Properties predicted by machine learning for known or invented materials

With ML-r²SCAN, we obtain for Cs4HgAs2 in R-3m an electronic permittivity of 4.95.
Calculations on Cs2CdP2O7 in Pnma with ML-r²SCAN yield a static permittivity of 6.9.
With ML-r²SCAN with HSE06 band edges, we obtain for carbon replacing phosphorus in MgP2 in P43212 (remark: further charges may be stable) a transition level above valence band (0/-1) of 1.02 eV.
With ML-HSE06+SOC, we obtain for the Ga0.25In0.75As/Zn0.25Cd0.5Mg0.25Se interface on a (110) InP substrate (remark: this method failed a lab check) an electron barrier from the first layer into the second of 0.42 eV.
With ML-r²SCAN, we obtain for Hf9Ga3Bi4Rh2 in P-62m a bulk modulus of 117 GPa.
With ML-GGA-PBEsol, we obtain for the (010) Sn5HfSe4 surface in Immm a work function of 3.97 eV.
Calculations on KReO4 in I41/a with ML-r²SCAN yield an energy of formation of -2.02 eV/atom.
Calculations on Nd7Tl7ZnB2Se18 in P-1 with ML-HSE yield an electronic permittivity of 7.27.
Calculations on Mg5Ga3Ni2Sn3 in R3 with ML-r²SCAN (remark: without LO-TO splitting) yield a top optical phonon of 263 cm-1.
With ML-HSE, we obtain for arsenic replacing selenium in TeSe5 in C2 (remark: further charges may be stable) a transition level above valence band (0/-1) of 0.40 eV.
Calculations on ZnAg4PoSe2S2 in P-42m with ML-r²SCAN+rVV10 yield a bulk modulus of 58 GPa.
Calculations on amorphous silicon hafnium boron oxide (Si0.57Hf0.31B0.12O1.94) with ML-r²SCAN (remark: a learned potential made the glass) yield a static dielectric constant of 6.60.
Calculations on BaPdSnS4 in I4/mcm with ML-r²SCAN+rVV10 yield a mean electron mass of 0.63 m_e.
With ML-r²SCAN, we obtain for a neutral N vacancy in Mg3Sc10N12 in R3 (N-rich) a defect formation energy of 2.94 eV.
Calculations on AlOF in P4/nmm with ML-r²SCAN yield an electronic permittivity of 2.45.
With ML-r²SCAN, we obtain for Ag4HgP12 in P21/c a shear modulus of 29.2 GPa.
Calculations on RbBeRhSe3 in Cmcm with ML-HSE yield a predicted band gap of 1.23 eV.
With ML-r²SCAN, we obtain for the (01-12) BaMnP2S8 surface in P-3 a surface energy of 0.29 J/m2.
With ML-r²SCAN, we obtain for the (010) Ra2ZnP2 surface in Cc a surface energy of 0.53 J/m2.
Calculations on MgMnAl4Se8 in P-4 with ML-r²SCAN yield a bulk modulus of 38.7 GPa.
With ML-r²SCAN, we obtain for a-ZrO2 with a Sr3Mo overlayer (remark: a learned potential made the glass) a unrelaxed work of separation of 3.12 J/m².
With ML-HSE, we obtain for the (001) surface of SiSeO4 in Pnma (from the bulk band edges) an ionization energy of 9.05 eV.
With ML-r²SCAN, we obtain for tilasite (MgCa(AsO4)F) a mean electron mass of 0.49 m_e.
With ML-r²SCAN, we obtain for Ca5Hf3Ge6TiTeO28 in Pm a predicted band gap of 3.12 eV.
With ML-HSE, we obtain for the (100) NaPrGeO4 surface in P4/nmm (from the bulk band edges) (remark: 4f levels left out) an ionization energy of 6.28 eV.
With ML-r²SCAN+rVV10, we obtain for single-layer WS2 contacted by AuIn2(111) a unrelaxed work of separation of 0.40 J/m².
Calculations on YC2 on AlSb(001) with ML-r²SCAN with HSE06 band edges (remark: this method failed a lab check) yield an electron barrier of 0.71 eV.
Calculations on a film of Na(110) (Im-3m) on BaO2H2(001) (P21/c) with ML-r²SCAN+rVV10 with HSE06 band edges (remark: this method failed a lab check) yield an electron barrier of 1.66 eV.
With ML-r²SCAN, we obtain for the (11-21) LaIn3Pd2 surface in P6/mmm a work function of 3.93 eV.
Calculations on amorphous Ta96Si4 oxide with ML-r²SCAN+rVV10 (remark: a learned potential made the glass) yield a formation energy of -3.02 eV/atom.
Calculations on Yb7LuCu8W14O31 in P21 with ML-r²SCAN+U yield a bulk modulus of 168 GPa.
With ML-r²SCAN, we obtain for pyrope garnet Mg3Al2Si3O12 (remark: without LO-TO splitting) a top optical phonon of 1051 cm-1.